Surrogate-model predictions

TbTe(100) on Ta₂C(0001); ML-estimated r2SCAN+rVV10; separation work 2.13 J/m^2
Fd-3m YNi2(111) on Fd-3m LuIr2(111); ML-estimated r2SCAN+rVV10; separation work 5.19 J/m^2
MoC(112̄0) on Cu(100); ML-estimated r2SCAN+rVV10; separation work 3.4 J/m^2
Pm-3m MgPd(111) on Fm-3m LiH(100); ML-estimated r2SCAN+rVV10 (remark: this method failed a lab check: work of separation); separation work 1.17 J/m^2